Estimates for ideal, clean interfaces

NbRh₃(110) on an AuSn₄(010) substrate; surrogate r²SCAN+rVV10; work of separation 3.37 J m⁻²
PdAs₂(100) on a TaMoN(001) substrate; surrogate r²SCAN+rVV10; work of separation 1.89 J m⁻²
TiO₂(101) [I4₁/amd] on a CaCl₂(010) substrate; surrogate r²SCAN+rVV10; work of separation 0.4 J m⁻²
P6/mmm YbSi2(11-20) on Fm-3m Cu(111); surrogate r²SCAN+rVV10; work of separation 2.3 J m⁻²